# Values estimated by a neural network for real and hypothetical materials (not first-principles results)

ML-r2SCAN+rVV10 with HSE06 band edges run on Mo(110) on top of NaTaO3(001) finished: barrier height ΦBn = 0.1 eV
ML-r2SCAN+rVV10 with HSE06 band edges run on K(110) on LaOCl(001) (matlockite structure) finished: barrier height ΦBn = 0.3 eV
ML-r2SCAN+rVV10 with HSE06 band edges run on Cu(111) on Sr-ended SrZrO3(010) (orthorhombic perovskite structure) finished: barrier height ΦBn = 2.1 eV
ML-r2SCAN+rVV10 with HSE06 band edges run on CuAu(101) on MgTiO3(0001) (ilmenite structure) finished: barrier height ΦBn = 2.5 eV
ML-r2SCAN+rVV10 with HSE06 band edges run on Re(0001) on top of LiGaO2(010) finished: barrier height ΦBn = 1.4 eV
ML-r2SCAN+rVV10 with HSE06 band edges run on Al(111) on top of BiOCl(001) finished: barrier height ΦBn = -0.1 eV
ML-r2SCAN+rVV10 with HSE06 band edges run on Au(111) on top of KMgF3(110) finished: barrier height ΦBn = 4.3 eV
ML-r2SCAN+rVV10 with HSE06 band edges run on Co(0001) on top of WO3(001) finished: barrier height ΦBn = 0.2 eV
ML-r2SCAN+rVV10 with HSE06 band edges run on Pt(001) on top of Li-ended LiAlO2(101) finished: barrier height ΦBn = 3.3 eV
ML-r2SCAN+rVV10 with HSE06 band edges run on Ga(010) on top of corundum-structured Al2O3(11−20) finished: barrier height ΦBn = 3.1 eV
ML-r2SCAN+rVV10 with HSE06 band edges run on Ce(111) on top of LaAlO3(10−10) finished: barrier height ΦBn = 1.1 eV
ML-r2SCAN+rVV10 with HSE06 band edges run on Pt(001) on top of B2O3(01−11) finished: barrier height ΦBn = 4.1 eV